Surrogate-model predictions

Q: What does ML-r2SCAN+rVV10 give for the Al(001)/rock salt-structured NaF(001) interface (remark: this method failed a lab check: a work of adhesion's change between two substrates)?
A: The interfacial work of separation is 0.28 J/m2.

Q: What does ML-r2SCAN+rVV10 give for a film of Sc$_5$Si$_3$(0001) on Ti$_3$AlC$_2$(0001)?
A: The interfacial work of separation is 3.44 J/m2.